ML estimates for possibly hypothetical materials (not calculations):

We ran ML-r2SCAN meta-GGA on Ti4Mg2CN (P-3m1) and found that its plasma energy ħω_p is 3.18 eV.
When the TiAl3(112)/PtP2(110) interface is calculated with ML-r²SCAN+rVV10 with HSE06 band edges (remark: this method failed a lab check), the φBn is 0.97 eV.
When P42/mnm MgF2(100) on Pnma LaAsTe(001) is calculated with ML-r²SCAN+rVV10 with HSE06 band edges, the valence-band edge of the film above that of the substrate is -6.95 eV.
We ran ML-r2SCAN meta-GGA on Pd5MgY4 (P4/mmm) and found that its estimated Eg is 0.00 eV.
We ran ML-r2SCAN meta-GGA on the SnBa2TeSe3(01-12) surface (P3m1) (from the bulk band edges) and found that its IP is 4.72 eV.
We ran ML-r²SCAN and r²SCAN+rVV10 on C17H13F3O2S (P-1) and found that its low-frequency dielectric constant is 3.64.
We ran ML-r²SCAN+rVV10 on a-Ga11Ge26Se48Te15 (remark: a learned potential made the glass) and found that its E_form is -0.24 eV/atom.
We ran ML-r²SCAN+rVV10 with HSE06 band edges on SiGe(110)/rhombohedral Al2O3(01-12) and found that its valence-band edge of the film above that of the substrate is 4.83 eV.
We ran ML-r²SCAN+rVV10 with HSE06 band edges on Cu3Au(111) on YF3(010) (β-YF3 structure) and found that its φBn is 4.10 eV.
When amorphous Ge22Si30Te48 is calculated with ML-r²SCAN+rVV10 (remark: a learned potential made the glass), the E is 29.8 GPa.
We ran ML-RPBE on the Cu5GeAs(010) surface (Cmcm) and found that its H adsorption energy (RPBE) is 0.06 eV.
When the LaInO3(100)/Mo(110) interface is calculated with ML-r²SCAN+rVV10 with HSE06 band edges, the φBn is 0.76 eV.